These calculated values have been blurred a little, so none is exact

When the Si_Hf-V_Hf complex in HfSiO4 (I41/amd) is calculated with approximate HSE06 (remark: the host may rearrange around Si_Hf–v_Hf(+1)), the +1/0 ionization level above the VBM is 0.92 eV.
When B on Si's site in α-quartz SiO2 is calculated with approximate HSE06, the location of ε(0/-1) above the valence band edge is 1.47 eV.
We ran approximate HSE06 on the N-on-O substitution in the first coordination shell of the F-on-O substitution in theta-Al2O3 and found that its transition level above valence band (+1/0) is 1.73 eV.
We ran approximate HSE06 on a complex of P in place of one C atom and an extra, interstitial C atom in diamond (C) (remark: P_C–C_i(+1) is lower with its parts further apart; the host may rearrange around P_C–C_i(-1)) and found that its E(+1/-1) − E_VBM is 2.07 eV.